| formula | theory | valence offset (film less substrate) [eV] |
|---|---|---|
| Cmcm SnSe(010) deposited on F-43m CdTe(100) | ML-r2SCAN+rVV10 with HSE06 band edges | 0.43 |